# Neural-network predictions

[ML-r²SCAN+rVV10 with HSE06 band edges] rhombohedral GeTe (11-20)/cubic SrS (100): valence offset (film less substrate) = 1.6 eV
[ML-r²SCAN+rVV10 with HSE06 band edges] rhombohedral Al2O3 (0001)/monoclinic Ta2O5 (100): valence offset (film less substrate) = 0.5 eV